Neural-network predictions for possibly hypothetical materials (not simulated directly).

C<sub>16</sub>H<sub>15</sub>ClF<sub>2</sub> [P-1] by ML-HSE06 hybrid DFT => estimated band gap 4.36 eV
ordered Rb<sub>2</sub>Sn<sub>0.5</sub>Ge<sub>0.5</sub>Cl<sub>6</sub> [C2/c] by ML-HSE06 hybrid DFT => estimated band gap 3.29 eV
Ag<sub>10</sub>S<sub>14</sub>Sr<sub>4</sub>Y<sub>2</sub>Zr [R3] by ML-HSE06 hybrid DFT => estimated band gap 2.30 eV
MnHf2S4 [C2/m] by ML-HSE06 hybrid DFT => estimated band gap 0.00 eV
Al2TeS2 [I41md] by ML-G0W0 with spin-orbit coupling => estimated band gap 4.20 eV
Sb2OS2 [Cmc21] by ML-HSE06 hybrid DFT => estimated band gap 1.37 eV
CuInMg<sub>2</sub>Se<sub>4</sub> [Cm] by ML-HSE06 hybrid DFT => estimated band gap 0.97 eV
Cl<sub>6</sub>H<sub>6</sub>S<sub>2</sub>Sn [P2<sub>1</sub>3] by ML-HSE06 hybrid DFT => estimated band gap 3.99 eV
Hf3In2N6O23 [Pna21] by ML-GW (G0W0@HSE06) => estimated band gap 7.55 eV
BeO<sub>9</sub>Si<sub>4</sub> [P1] by an ML model of an optimally tuned hybrid with spin-orbit coupling => estimated band gap 9.91 eV
Cs<sub>4</sub>MgO<sub>12</sub>U<sub>3</sub> [Im-3m] by ML-HSE06 hybrid DFT => estimated band gap 3.79 eV
ordered Cs<sub>0.5</sub>Na<sub>0.5</sub>NbO<sub>3</sub> [R3] by ML-DD-r²SCANH with spin-orbit coupling => estimated band gap 5.30 eV
CaMg<sub>3</sub>O<sub>16</sub>Se<sub>4</sub> [P4/nmm] by ML-HSE06 hybrid DFT => estimated band gap 5.35 eV
Ga<sub>2</sub>InTe<sub>3</sub> [I4/mcm] by ML-HSE06 hybrid DFT => estimated band gap 0.00 eV
AlCdSc<sub>3</sub>Se<sub>7</sub> [R-3m] by ML-HSE06 hybrid DFT => estimated band gap 1.54 eV
Cr<sub>2</sub>Mg<sub>3</sub>Mn<sub>2</sub>O<sub>12</sub>Y [Pm] by ML-HSE06 hybrid DFT => estimated band gap 1.72 eV
Rb8AuI4Cl3 [R-3m] by ML-HSE06 hybrid DFT => estimated band gap 4.47 eV
Ca3Si2O7 [Ima2] by ML-DD-r²SCANH with spin-orbit coupling => estimated band gap 8.30 eV
BiCaSe<sub>3</sub> [P2<sub>1</sub>/c] by ML-HSE06+D3 => estimated band gap 1.17 eV
Sr3CoSb2O9 [P-1] by ML-HSE06 hybrid DFT => estimated band gap 2.69 eV
Ba<sub>16</sub>OTe<sub>15</sub> [R3m] by ML-HSE06 hybrid DFT => estimated band gap 2.36 eV
HoCu3Mn4O12 [Im-3] by ML-HSE06 hybrid DFT (remark: 4f levels left out) => estimated band gap 0.00 eV
CaGeF6 [P312] by ML-DD-r²SCANH with spin-orbit coupling => estimated band gap 11.26 eV
Br<sub>2</sub>Hf<sub>3</sub>K<sub>4</sub>Mg<sub>3</sub>O<sub>11</sub> [Cmc2<sub>1</sub>] by ML-DD-r²SCANH with spin-orbit coupling => estimated band gap 5.57 eV
InN3 [C2] by ML-HSE06 hybrid DFT => estimated band gap 1.54 eV
F<sub>6</sub>LiSrTl [P312] by ML-HSE06 hybrid DFT => estimated band gap 5.76 eV
ordered NTe<sub>0.25</sub>Se<sub>0.75</sub> [Pmn2<sub>1</sub>] by ML-G0W0 with spin-orbit coupling => estimated band gap 2.14 eV
P<sub>4</sub>Sb<sub>2</sub>Zn<sub>3</sub> [P-1] by ML-HSE06 hybrid DFT => estimated band gap 0.76 eV
Cs<sub>2</sub>F<sub>6</sub>GdK [I4/m] by ML-HSE06 hybrid DFT => estimated band gap 8.36 eV
BiCrO<sub>6</sub>Sr<sub>2</sub> [I4/m] by ML-HSE06 hybrid DFT => estimated band gap 1.80 eV
Be<sub>6</sub>CSr [Amm2] by ML-HSE06 hybrid DFT => estimated band gap 0.00 eV
PmScSiO5 [P4/nmm] by ML-HSE06 hybrid DFT (remark: 4f levels left out) => estimated band gap 5.50 eV